Estimates for ideal, clean interfaces

Pm-3m PbTiO3(100) on P-3m1 Nd2O3(0001) was studied in ML-predicted r2SCAN+rVV10, where its interfacial work of separation equals 1.58 J/m².

a cubic Ni3Ge(100)/cubic Cr(100) stack was studied in ML-predicted r2SCAN+rVV10, where its interfacial work of separation equals 4.52 J/m².

a cubic VRh3(111)/hexagonal ZrTe(10-10) stack was studied in ML-predicted r2SCAN+rVV10, where its interfacial work of separation equals 1.88 J/m².

Within ML-predicted r2SCAN+rVV10, a cubic Na2S(111)/orthorhombic BaCu2S2(001) stack is found to have an interfacial work of separation of 0.61 J/m².

Within ML-predicted r2SCAN+rVV10, P63/mmc Ti2AlC(0001) on Pca21 HfO2(100) (remark: this method failed a lab check: work of separation) is found to have an interfacial work of separation of 2.8 J/m².

a CuZn(110)/SnO2(100) stack was studied in ML-predicted r2SCAN+rVV10 (remark: this method failed a lab check: a work of adhesion's change between two substrates), where its interfacial work of separation equals 1.22 J/m².

Within ML-predicted r2SCAN+rVV10, a cubic CsPbCl3(100)/cubic MgS(100) stack is found to have an interfacial work of separation of 0.4 J/m².

Within ML-predicted r2SCAN+rVV10, Pm-3m ThRh3(100) on I-43d Y2C3(100) is found to have an interfacial work of separation of 3.9 J/m².

Within ML-predicted r2SCAN+rVV10, an Al(001)/CdF2(110) stack (remark: this method failed a lab check: a work of adhesion's change between two substrates) is found to have an interfacial work of separation of 1.25 J/m².

Within ML-predicted r2SCAN+rVV10, I-4 Zr3Te(110) on Pm-3m Ca3SnO(110) (remark: this method failed a lab check: work of separation) is found to have an interfacial work of separation of 1.49 J/m².

Within ML-predicted r2SCAN+rVV10, Pmmn Ag3Sn(001) on P-3m1 CaMg2Bi2(10-11) (remark: this method failed a lab check: work of separation) is found to have an interfacial work of separation of 0.75 J/m².

Within ML-predicted r2SCAN+rVV10, a cubic Yb(110)/cubic NbRuSb(110) stack (remark: this method failed a lab check: work of separation) is found to have an interfacial work of separation of 2.47 J/m².

Fddd TiSi2(111) on Fd-3m Si(100) was studied in ML-predicted r2SCAN+rVV10 (remark: this method failed a lab check: work of separation), where its interfacial work of separation equals 2.02 J/m².

a hexagonal Re(10-10)/tetragonal SnO(001) stack was studied in ML-predicted r2SCAN+rVV10 (remark: this method failed a lab check: work of separation), where its interfacial work of separation equals 1.45 J/m².

a monoclinic ZrSe3(101)/cubic Cu3VSe4(100) stack was studied in ML-predicted r2SCAN+rVV10, where its interfacial work of separation equals 0.58 J/m².

Within ML-predicted r2SCAN+rVV10, a hexagonal Ti3Se4(10-10)/cubic Cu3TaTe4(110) stack (remark: this method failed a lab check: work of separation) is found to have an interfacial work of separation of 0.85 J/m².

Within ML-predicted r2SCAN+rVV10, an orthorhombic Y3Ge5(001)/cubic Cu3Au(100) stack is found to have an interfacial work of separation of 2.71 J/m².

a rhombohedral LaAlO3(11-20)/orthorhombic Ca2Ga2O5(010) stack was studied in ML-predicted r2SCAN+rVV10, where its interfacial work of separation equals 2.91 J/m².

a TiAl(101)/SrMoO3(110) stack was studied in ML-predicted r2SCAN+rVV10 (remark: this method has passed no lab check, and failed one on pairs that react), where its interfacial work of separation equals 2.78 J/m².

a tetragonal CuAu(101)/orthorhombic Mg2PN3(100) stack was studied in ML-predicted r2SCAN+rVV10 (remark: this method failed a lab check: work of separation), where its interfacial work of separation equals 1.22 J/m².

Within ML-predicted r2SCAN+rVV10, a Zr(0001)/rutile-type SiO2(100) stack (remark: this method failed a lab check: a work of adhesion's change between two substrates) is found to have an interfacial work of separation of 1.51 J/m².

Within ML-predicted r2SCAN+rVV10, a tetragonal YB4(100)/hexagonal CdS(0001)A stack (remark: this method failed a lab check: work of separation) is found to have an interfacial work of separation of 2.06 J/m².

Ta(110) on VN(001) (rock salt structure) was studied in ML-predicted r2SCAN+rVV10 (remark: this method has passed no lab check, and failed one on pairs that react), where its interfacial work of separation equals 3.28 J/m².

Within ML-predicted r2SCAN+rVV10, a cubic Al(100)/cubic Rb2S(111) stack (remark: this method failed a lab check: work of separation) is found to have an interfacial work of separation of 0.26 J/m².

a tetragonal AgAlSe2(110)/monoclinic Ba3As14(010) stack was studied in ML-predicted r2SCAN+rVV10, where its interfacial work of separation equals 0.58 J/m².

Within ML-predicted r2SCAN+rVV10, a cubic V(110)/tetragonal NbPd3(001) stack is found to have an interfacial work of separation of 5.02 J/m².

Pnnm Zr2Se(100) on Cmcm ZrSi(010) was studied in ML-predicted r2SCAN+rVV10, where its interfacial work of separation equals 1.82 J/m².

Within ML-predicted r2SCAN+rVV10, an orthorhombic NiSi(011)/cubic CoAl(100) stack is found to have an interfacial work of separation of 5.04 J/m².

Within ML-predicted r2SCAN+rVV10, P-6m2 WC(10-10) on R32 Ni3S2(10-11) is found to have an interfacial work of separation of 2.45 J/m².

Pnma ThS2(001) on Pnma GeS(100) was studied in ML-predicted r2SCAN+rVV10, where its interfacial work of separation equals 0.44 J/m².

an orthorhombic OsSb2(110)/cubic Ca3PN(100) stack was studied in ML-predicted r2SCAN+rVV10, where its interfacial work of separation equals 1.54 J/m².

Within ML-predicted r2SCAN+rVV10, a trigonal HfTe2(0001)/hexagonal Re(0001) stack is found to have an interfacial work of separation of 1.25 J/m².